Ca24Mg6Ga2Sn (space group Cm) was studied in ML-r2SCAN, where its estimated E_gap equals 0.00 eV.
Within ML-PBEsol, SrMg5Ge3 (space group Cmcm) is found to have an estimated E_gap of 0.00 eV.